Cs2K2HgBi2 (No. 166), (10-11)-oriented surface, from the bulk band edges by ML-r2SCAN+rVV10 => electron affinity 1.59 eV
C8H17NSO (No. 15) by ML-hybrid DFT (HSE06) => estimated band gap with spin-orbit coupling 5.31 eV
Ba2Pd5Ga4 (No. 12) by ML-DFT (r2SCAN) => absorption of a small sphere in water (400 to 700 nm) 24.5 μm²/μm³
BaVSn (No. 187) by ML-DFT (r2SCAN) => Debye temperature 209 K